These calculated values have been blurred a little, so none is exact

{"formula": "α-quartz SiO2", "case": "Mg on Si's site next to interstitial K", "xc": "approximate HSE06", "remark": "the host may rearrange around Mg_Si–K_i(+1); Mg_Si–K_i(+1) may not be converged; the host may rearrange around Mg_Si(+1); a lower state of Mg_Si(+1) may be missing", "binding energy (positive if they attract) (Fermi level at the valence band's top) [eV]": 0.89}
{"formula": "wurtzite GaN", "case": "interstitial H beside a missing N atom", "xc": "approximate HSE06", "remark": "the atom fills the vacancy", "binding energy when E_F lies at the valence band's top [eV]": -0.09}